Estimates, from a fitted model

Columns: ML-estimated band gap [eV]; ML-estimated Debye temperature [kelvins]; ML-estimated mean atomic volume [Å^3]; ML-estimated bulk modulus [GPa]; ML-estimated static dielectric constant
MoSe2Br12 is 1.9 120 32.0 11.0 7.2
Ba3Se4 is 1.8 180 32.7 35.7 14.5
K3Nb1.6V0.4AsSe11 is 1.4 170 27.6 19.8 11.8
orthorhombic BaAl2Se2S2 [Cccm] is 4.5 250 26.7 34.3 8.5
Ag6PSe5Cl is 1.6 150 22.9 41.8 12.5
Se0.76Te0.24 is 1.4 160 27.8 17.4 16.4
KSbTi2Se6 [P21] is 0.9 180 26.4 24.7 32.4
Sr2CaSb2 is 1.5 210 36.3 32.6 14.5
GaN0.2P0.8 is 1.9 450 18.36 99 11.8
LiCl2 [Pbca] is 4.0 240 21.3 15.6 6.2
In8S2.4Te12.6 is 1.1 160 32.4 24.9 21.8
tetragonal Sr2TeO [P4/nmm] is 3.2 210 26.7 50.0 12.0
CuGa0.39Cr0.61O2 is 2.9 460 10.99 165 9.7
Rb3RhF6 is 3.4 240 18.30 35.3 5.7
KInO1.15Se0.85 is 2.4 230 22.9 42.0 9.6
hexagonal Cs3Sn2Cl9 [P6_3/m] is 2.5 140 32.6 11.3 7.8
PrSrAsO is 1.6 290 23.3 71 21.4
NaEr0.06In0.94Te2O6 is 4.1 290 14.80 47.3 12.9
Li4BeGa4Ge2S13 is 3.6 330 20.4 39.5 8.0
TiNiTe0.0022W0.0258O3 is 2.5 590 10.05 190 20.5
B0.99O0.01 is 1.9 1400 7.57 209 9.2
Fe0.53Ga1.47O3 is 2.7 590 10.27 205 15.2
CaCuSO [Cmcm] is 1.5 320 16.83 64 14.1
Mg0.5Mn0.5GeN2 is 2.8 570 11.94 161 10.0